# Neural-network predictions for possibly hypothetical materials (not calculations)

Task: estimate the ML-r2SCAN with HSE06 band edges result for ScPt on top of 4H-SiC(0001) (remark: this method failed a lab check).
Answer: φBp 1.71 eV

Q: What does ML-r2SCAN with HSE06 band edges give for YIr on top of 3C-SiC(110) (remark: this method failed a lab check)?
A: The φBp is 1.59 eV.

Task: estimate the ML-r2SCAN with HSE06 band edges result for ReSi on top of ZnO(0001) (remark: this method failed a lab check).
Answer: φBp 3.08 eV

Q: What does ML-r2SCAN with HSE06 band edges give for V3Pt on AlGaN2(0001) (remark: this method failed a lab check)?
A: The φBp is 3.06 eV.

Q: What does ML-r2SCAN with HSE06 band edges give for La2Sn5 on top of Si(001), with F segregation (remark: this method failed a lab check)?
A: The φBp is 0.77 eV.

Q: What does ML-r2SCAN with HSE06 band edges give for Ni2B on InAlP2(001) (remark: this method failed a lab check)?
A: The φBp is 1.12 eV.

Task: estimate the ML-r2SCAN with HSE06 band edges result for Rh3Se8 on top of InAlP2(001) (remark: this method failed a lab check).
Answer: φBp 0.97 eV

Task: estimate the ML-r2SCAN with HSE06 band edges result for OsB2 on top of SiGe(110) (remark: this method failed a lab check).
Answer: φBp 0.35 eV

Q: What does ML-r2SCAN with HSE06 band edges give for Mo2S3 on top of diamond(110) (remark: this method failed a lab check)?
A: The φBp is 1.38 eV.

Task: estimate the ML-r2SCAN with HSE06 band edges result for HfN on top of Cd2SeTe(001) (remark: this method failed a lab check).
Answer: φBp 1.05 eV

Task: estimate the ML-r2SCAN with HSE06 band edges result for Pt3Pb on BAs(001) (remark: this method failed a lab check).
Answer: φBp 0.39 eV

Q: What does ML-r2SCAN with HSE06 band edges give for PtSn4 on top of diamond(111) (remark: this method failed a lab check)?
A: The φBp is 1.16 eV.

Task: estimate the ML-r2SCAN with HSE06 band edges result for HfGa2 on 3C-SiC(001) (remark: this method failed a lab check).
Answer: φBp 1.82 eV

Q: What does ML-r2SCAN with HSE06 band edges give for CoAl on top of CdSe(10-10) (remark: this method failed a lab check)?
A: The φBp is 1.59 eV.

Q: What does ML-r2SCAN with HSE06 band edges give for La3Sn7 on top of 4H-SiC(000-1) (remark: this method failed a lab check)?
A: The φBp is 0.92 eV.

Task: estimate the ML-r2SCAN with HSE06 band edges result for WRh3 on top of β-Ga2O3(-201) (remark: this method failed a lab check).
Answer: φBp 3.64 eV

Q: What does ML-r2SCAN with HSE06 band edges give for Cr3Ge on 6H-SiC(0001) (remark: this method failed a lab check)?
A: The φBp is 2.00 eV.

Task: estimate the ML-r2SCAN with HSE06 band edges result for YTe on top of Si(001), with Sc segregation (remark: this method failed a lab check).
Answer: φBp 0.85 eV

Task: estimate the ML-r2SCAN with HSE06 band edges result for VNi3 on top of CdTe(110) (remark: this method failed a lab check).
Answer: φBp 1.26 eV

Task: estimate the ML-r2SCAN with HSE06 band edges result for CoGa on top of CdTe(110) (remark: this method failed a lab check).
Answer: φBp 1.10 eV

Q: What does ML-r2SCAN with HSE06 band edges give for Mg2Er on 6H-SiC(0001) (remark: this method failed a lab check; 4f levels left out)?
A: The φBp is 1.99 eV.

Q: What does ML-r2SCAN with HSE06 band edges give for MgCu2 on top of ZnO(0001) (remark: this method failed a lab check)?
A: The φBp is 2.93 eV.

Q: What does ML-r2SCAN with HSE06 band edges give for LaIr2 on top of Si(001) (remark: this method failed a lab check)?
A: The φBp is 0.61 eV.

Task: estimate the ML-r2SCAN with HSE06 band edges result for CuS2 on top of In2AsP(001) (remark: this method failed a lab check).
Answer: φBp 0.83 eV